Values estimated by a neural network for materials that may not exist

S5Tl2U2 (Cmce, #64) was studied in ML-r2SCAN+rVV10, where its electron effective mass m* equals 8 m_0.